Surrogate-model predictions

With ML-predicted HSE06, we obtain for a nearest-neighbor V_O–Ni_Al pair in rhombohedral LaAlO3 (R-3c) a binding energy (positive if they attract) (Ni_Al(-1) + v_O(+1) → Ni_Al–v_O(0)) of 0.71 eV. With estimated HSE06, we obtain for a nearest-neighbor Sc_Al–Be_Al pair in corundum (Al2O3) a binding energy (positive if they attract) (Fermi level at mid-gap) of 0.2 eV. Calculations on a nearest-neighbor Be_i–P_Hf pair in m-HfO2 with estimated HSE06 yield a binding energy (positive if they attract) (P_Hf(+1) + Be_i(+2) → P_Hf–Be_i(+3)) of 0.63 eV. Calculations on a nearest-neighbor Se_N–O_N pair in wurtzite AlN (P63mc) with ML-estimated HSE06 yield a binding energy (positive if they attract) (O_N(+1) + Se_N(+1) → O_N–Se_N(+2)) of -0.43 eV. With ML-estimated HSE06, we obtain for a nearest-neighbor Na_i–Zr_Mg pair in B1 MgO a binding energy (positive if they attract) (Zr_Mg(+1) + Na_i(+1) → Zr_Mg–Na_i(+2)) of -0.37 eV. Calculations on In on Ge's site next to O on Ge's site in rutile GeO2 (P42/mnm) with ML-predicted HSE06 yield a binding energy (positive if they attract) (between neutral defects) of 2.17 eV. Calculations on a nearest-neighbor Fe_i–Sr_Zn pair in wurtzite ZnO (P63mc) with ML-HSE06 yield a binding energy (positive if they attract) (Fermi level at mid-gap) of 0.12 eV. Calculations on C on Ga's site next to interstitial K in wurtzite GaN (P63mc) with ML-HSE06 yield a binding energy (positive if they attract) (Fermi level at the valence band's top) of 0.13 eV.